formula; method; remark; valence band offset (Zn₀.₉₃₇₅Mg₀.₀₆₂₅Se relative to Al₀.₁₂₅Ga₀.₈₇₅P) [eV]
ZnMgSe (Zn content 93.75%)–AlGaP (Al content 12.5%) heterointerface, strained to GaP (001); ML-HSE06+SOC; this method failed a lab check; -0.21